Values estimated by a neural network for known or invented materials (not first-principles results):

ML-r2SCAN+rVV10 and r2SCAN predicts that CsGaSiS4 in #19 has an elastic constant (C66) of 10.1 GPa.

ML-DFT-r2SCAN predicts that neodymium copper germanide (Nd4Cu4Ge3) in #15 has an elastic constant (C66) of 45.3 GPa.

ML-r2SCAN+U gives Mn4Ta2O9 in Pmn21 an elastic constant (C66) of 58.5 GPa.

ML-DFT-r2SCAN gives barium gallium germanide (BaGa3Ge) in #107 an elastic constant (C66) of 36.0 GPa.

ML-DFT-r2SCAN predicts that ZrNi3Zn9 in C2/m has an elastic constant (C66) of 51.8 GPa.

ML-DFT-r2SCAN gives SrY7Al2Ge7Pt22 in Cmmm an elastic constant (C66) of 61.5 GPa.

ML-DFT-r2SCAN gives MgCuZn11 in C2/m an elastic constant (C66) of 33.2 GPa.

ML-DFT-r2SCAN gives Mg2Sn2Au3S9 in P4/mmm an elastic constant (C66) of 19.7 GPa.

ML-DFT-r2SCAN gives Mg8Rh2Au in C2/m an elastic constant (C66) of 37.9 GPa.

ML-r2SCAN+rVV10 predicts that DyCdO2Cl in #11 has an elastic constant (C66) of 30.6 GPa.

ML-DFT-r2SCAN gives Ni3Mg intermetallic in #47 an elastic constant (C66) of 99.2 GPa.

ML-DFT-r2SCAN gives La2Y6Cr2Pb3O9 in #20 an elastic constant (C66) of 50.2 GPa.

ML-DFT-r2SCAN predicts that molybdenum cobalt boride (Mo2CoB2) in #127 has an elastic constant (C66) of 198.4 GPa.

ML-DFT-r2SCAN predicts that Sc2NiCo5Zn2 intermetallic in #127 has an elastic constant (C66) of 72.6 GPa.

ML-DFT-r2SCAN predicts that SrCu2Ni2Ru4Pt4 in #99 has an elastic constant (C66) of 76.1 GPa.

ML-DFT-r2SCAN predicts that Ca2MnFe7GeB4 in #1 has an elastic constant (C66) of 80.5 GPa.